Values estimated by a neural network for known or invented materials (not calculations)

Bi2O2Te (I4/mmm), P on Te's site; an ML model of the study of a defect (r2SCAN, against HSE06's band edges) (remark: further charges may be stable); formation energy of the defect with the Fermi level at mid-gap, under growth conditions that favour it 3.25 eV
InMg2CuS4 (#121), substitutional Eu on the In site, at the allowed chemical potentials that minimize its formation energy; ML-r2SCAN with HSE06 band edges (remark: further charges may be stable); defect formation enthalpy with the Fermi energy at midgap 1.37 eV
ordered Mg0.5Zn0.5Nb2S6 (#136), substitutional In on the Zn site, at the allowed chemical potentials that minimize its formation energy; ML-r2SCAN with HSE06 band edges (remark: further charges may be stable); defect formation enthalpy with the Fermi energy at midgap 0.17 eV
Mn8Se7S (P-1), Se vacancy, in the growth that favours it most; ML-r2SCAN+rVV10 with HSE06 band edges (remark: further charges may be stable); defect formation enthalpy with the Fermi energy at midgap 1.91 eV
Rh2O3 (rhodium(III) oxide) (#60), substitutional S on the O site, at the allowed chemical potentials that minimize its formation energy; ML-r2SCAN with HSE06 band edges (remark: further charges may be stable); defect formation enthalpy with the Fermi energy at midgap 1.67 eV
Sr2GeSe4 (Ama2), O on Se's site, in the growth that favours it most; ML-r2SCAN+rVV10 with HSE06 band edges (remark: further charges may be stable); defect formation enthalpy with the Fermi energy at midgap 0.87 eV
PrPO4 (praseodymium phosphate) (#14), H interstitial defect; an ML model of the study of a defect (r2SCAN+rVV10, against HSE06's band edges) (remark: further charges may be stable); formation energy of the defect with the Fermi level at mid-gap, under growth conditions that favour it 1.66 eV
GaN (gallium nitride) (#186), H interstitial defect; an ML model of the study of a defect (r2SCAN, against HSE06's band edges) (remark: further charges may be stable); formation energy of the defect with the Fermi level at mid-gap, under growth conditions that favour it 1.99 eV
Ti(SeO3)2 (P21/c), Tb on Ti's site, in the growth that favours it most; ML-r2SCAN with HSE06 band edges (remark: further charges may be stable); defect formation enthalpy with the Fermi energy at midgap 1.59 eV
Lu2C3O9 (#199), Pd interstitial defect, at the allowed chemical potentials that minimize its formation energy; ML-r2SCAN with HSE06 band edges (remark: further charges may be stable); defect formation enthalpy with the Fermi energy at midgap 3.00 eV
Ca2Ti3O8 (C2/m), F on O's site, in the growth that favours it most; ML-r2SCAN with HSE06 band edges (remark: further charges may be stable); defect formation enthalpy with the Fermi energy at midgap -1.32 eV
κ-alumina, substitutional Tb on the Al site, at the allowed chemical potentials that minimize its formation energy; ML-r2SCAN with HSE06 band edges (remark: further charges may be stable); defect formation enthalpy with the Fermi energy at midgap 2.41 eV
ZnCaF4 (#88), substitutional Mg on the Zn site, at the allowed chemical potentials that minimize its formation energy; ML-r2SCAN with HSE06 band edges (remark: further charges may be stable); defect formation enthalpy with the Fermi energy at midgap 0.07 eV
BaSO4 (barium sulfate) (#63), Al interstitial defect, at the allowed chemical potentials that minimize its formation energy; ML-r2SCAN+rVV10 with HSE06 band edges (remark: further charges may be stable); defect formation enthalpy with the Fermi energy at midgap 4.34 eV
Al3O3(PO4) (R3m), interstitial O, in the growth that favours it most; ML-r2SCAN with HSE06 band edges (remark: further charges may be stable); defect formation enthalpy with the Fermi energy at midgap 3.54 eV
Zn3TeSe2 (Cc), interstitial Se, in the growth that favours it most; ML-r2SCAN+rVV10 with HSE06 band edges (remark: further charges may be stable); defect formation enthalpy with the Fermi energy at midgap 2.86 eV
ordered CuAlTe1.5Se0.5 (#5), substitutional Mg on the Cu site, at the allowed chemical potentials that minimize its formation energy; ML-r2SCAN+rVV10 with HSE06 band edges (remark: further charges may be stable); defect formation enthalpy with the Fermi energy at midgap 1.13 eV
WO5Se (#9), vacancy on the W sublattice, at the allowed chemical potentials that minimize its formation energy; ML-r2SCAN with HSE06 band edges (remark: further charges may be stable); defect formation enthalpy with the Fermi energy at midgap 6.38 eV
Au2S3Cl10 (#36), substitutional P on the S site; an ML model of the study of a defect (r2SCAN+rVV10, against HSE06's band edges) (remark: further charges may be stable); formation energy of the defect with the Fermi level at mid-gap, under growth conditions that favour it 1.70 eV
CaP2O6 (calcium metaphosphate) (#9), substitutional Tm on the Ca site, at the allowed chemical potentials that minimize its formation energy; ML-r2SCAN with HSE06 band edges (remark: further charges may be stable); defect formation enthalpy with the Fermi energy at midgap 0.68 eV
ordered AlSb0.125As0.875 (#216), substitutional Sm on the Al site, at the allowed chemical potentials that minimize its formation energy; ML-r2SCAN with HSE06 band edges (remark: further charges may be stable); defect formation enthalpy with the Fermi energy at midgap 2.21 eV
Bi3O4F (#14), vacancy on the O sublattice, at the allowed chemical potentials that minimize its formation energy; ML-r2SCAN with HSE06 band edges (remark: further charges may be stable); defect formation enthalpy with the Fermi energy at midgap 0.38 eV
ErNaO2 (#166), substitutional Te on the O site, at the allowed chemical potentials that minimize its formation energy; ML-r2SCAN with HSE06 band edges (remark: further charges may be stable); defect formation enthalpy with the Fermi energy at midgap 3.65 eV
MgSiO3 (magnesium metasilicate) (#15), substitutional Li on the Mg site, at the allowed chemical potentials that minimize its formation energy; ML-r2SCAN with HSE06 band edges (remark: further charges may be stable); defect formation enthalpy with the Fermi energy at midgap -0.07 eV